Pd4S(001) on BaHBr(001) by ML-r2SCAN+rVV10 (remark: this method failed a lab check) → work of separation per unit area 1.00 J/m2
ZrRu2/4H-SiC(0001) Schottky junction by ML-r2SCAN with HSE06 band edges (remark: this method failed a lab check) → Schottky barrier height for electrons 1.09 eV
AlCoCuSe4 [P4122] by ML-DFT (r2SCAN) → plasma frequency ω_p 1.90 eV
ordered Ta0.5Nb0.5Ag2Te2 [Pm] by ML-r2SCAN+rVV10 → bulk modulus B_0 49.7 GPa
Ac2RbSbTe2 [P-3m1] by ML-hybrid DFT (HSE06) → predicted electronic band gap 1.33 eV
Co(0001)/α-In2Se3 monolayer (tetrahedral In down) by ML-r2SCAN+rVV10 → unrelaxed separation energy per unit area 2.00 J/m2
HgCdAsI [Pmma] by ML-r2SCAN+rVV10 → bulk modulus B_0 25.1 GPa
PtCaB2 [Immm], (105) surface by ML-DFT (r2SCAN) → work function φ 3.53 eV